compound, symmetry, system, functional, IP [eV]
BaMnO2, P3121, "(01-11) surface, from the bulk band edges", ML-DFT (r2SCAN), 3.40
ordered Hg0.5Zn0.5Te (021) surface, Cm, from the bulk band edges, ML-hybrid DFT (HSE06), 5.36
O5PbSn2 (110) surface, Pbam, from the bulk band edges, ML-hybrid DFT (HSE06), 6.40
O5WZn2 (001) surface, C2/c, from the bulk band edges, ML-hybrid DFT (HSE06), 8.03